Estimates for ideal, clean interfaces

- YCu5(10-10) [P6/mmm] deposited on Cd(0001) [P63/mmc]: surrogate r2SCAN+rVV10 interfacial work of separation 1.83 J/m^2
- Ir3Si(001) [I4/mcm] deposited on TaC(100) [Fm-3m]: surrogate r2SCAN+rVV10 interfacial work of separation 3.77 J/m^2
- I41/amd Sn(110) on R-3m NaInSe2(10-14): surrogate r2SCAN+rVV10 (remark: this method failed a lab check: work of separation) interfacial work of separation 0.44 J/m^2
- Pm-3n Cr3Si(100) on Cmcm TaB(111): surrogate r2SCAN+rVV10 interfacial work of separation 4.8 J/m^2